# Values estimated by a neural network for known or invented materials (not first-principles results)

Task: estimate the ML-r²SCAN result for gallium nitride (0001) covered by Zr2Ag.
Answer: γ_int -0.62 J/m²

Task: estimate the ML-HSE result for the (10-10) surface of Zn3WO5 in P-62c (from the bulk band edges).
Answer: VBM depth below vacuum 5.34 eV

Task: estimate the ML-r2SCAN+rVV10 result for Sc(0001) on ZnWO4(010) (wolframite structure) (remark: this method failed a lab check).
Answer: ideal work of separation 3.13 J/m²

Task: estimate the ML-r2SCAN+rVV10 result for cubic LiW2NO2F14(110) in Pa-3, cubic.
Answer: VBM depth below vacuum 9.92 eV

Task: estimate the ML-r²SCAN result for Ti2Pd on c-BN(001).
Answer: γ_int 2.29 J/m²

Task: estimate the ML-r²SCAN result for molybdenum containing dissolved technetium at 600 kelvin.
Answer: Gibbs free energy of grain boundary segregation -0.37 eV

Task: estimate the ML-r2SCAN+rVV10 result for rhombohedral PtTe(0001)/cubic gallium arsenide (111)B (remark: this method failed a lab check).
Answer: ideal work of separation 0.56 J/m²

Q: What does ML-r²SCAN give for orthorhombic YbPdGa intermetallic in Pnma, orthorhombic?
A: The formation enthalpy is -0.87 eV per atom.

Q: What does ML-r²SCAN give for the W3Lu/alumina interface (remark: a learned potential made the glass)?
A: The unrelaxed W_sep is 3.08 J/m².

Q: What does ML-r2SCAN+rVV10 give for PuSb in Pmmm?
A: The formation enthalpy is -0.93 eV per atom.

Task: estimate the ML-r2SCAN+rVV10 result for rhombohedral RuPoBr6 in R-3m, rhombohedral.
Answer: effective hole mass 5.3 m0

Task: estimate the ML-r2SCAN+rVV10 result for HfSiS/1L germanium selenide.
Answer: unrelaxed work of adhesion 0.36 J/m²

Q: What does ML-r2SCAN+rVV10 give for palladium silicide (11−21) (Fe2P type) covered by tin(100) (remark: this method failed a lab check)?
A: The ideal work of separation is 1.82 J/m².

Task: estimate the ML-r2SCAN+rVV10 with HSE06 band edges result for cobalt disilicide (111)/1L MoSi2N4 (remark: this method failed a lab check).
Answer: Schottky barrier Φ_n 1.29 eV

Task: estimate the ML-r2SCAN+rVV10 result for Ca-terminated calcium titanate (010) (orthorhombic perovskite type) covered by CuZn(110) (remark: this method failed a lab check).
Answer: ideal work of separation 0.89 J/m²

Q: What does ML-r²SCAN give for Sr7Al8In2Ga8Pd6 in P-4m2?
A: The formation enthalpy is -0.61 eV per atom.